compound & space group & functional & remark & result \\
\hline
rhombohedral AlGeTe$_3$ & R-3, #148 & ML-HSE06+D3 & - & formation energy -0.3 eV per atom \\
amorphous Ge$_{56}$Te$_{28}$S$_{16}$ & - & ML-r2SCAN & a learned potential made the glass & static dielectric constant 27 \\